# Learned estimates of DFT results for real and hypothetical materials

Within ML-r²SCAN, a (11-20) slab of HgSiS3O12 (space group R3c) is found to have an ionization potential (IP) of 8.74 eV.